These calculated values have been blurred a little, so none is exact.

The approximate r²SCAN data give the lowest energy found relative to the nearest pair (charge 0, 4.56 Å apart) for Ga on Zn's site next to Li on Zn's site in wurtzite ZnO (P63mc) as 0.1 eV.
Modelling the Hf_La-Y_La complex in A-La₂O₃ (remark: a level of Hf_La(0) may be missing) with approximate HSE, one finds that the binding energy (positive if they attract) (between neutral defects) is 0.18 eV.
With exchange and correlation described by approximate r²SCAN, the segregation energy (from the interior of In0.5Al0.5As) for an interfacial Mn impurity occupying the Al, Ga or In site in the In₀.₅Al₀.₅As-on-In₀.₅Ga₀.₅As(001) heterostructure (sheet concentration of 1.44×10¹⁴ atoms/cm²) is about -0.06 eV.
With the approximate r2SCAN+rVV10 with HSE06 band edges functional, the conduction offset (film less substrate) for the monoclinic Nb₂O₅ (111)/SiO₂ (110) [I4̄2d] heterojunction works out to -3.3 eV.
What does approximate HSE give for the binding energy (positive if they attract) (Fermi level at the valence band's top) of a vacancy of O next to interstitial H in Cu2O (Pn-3m) (remark: the atom fills the vacancy)? about 1.02 eV.
Question: For N on O's site next to interstitial H in monoclinic HfO2 (P21/c) (remark: the host may rearrange around N_O–H_i(+6); N_O–H_i(+6) may not be converged; the host may rearrange around N_O(+6); N_O(+6) may not be converged), what is the binding energy (positive if they attract) (Fermi level at the host's own trapped hole's level) in approximate HSE? Answer: about -1.29 eV.
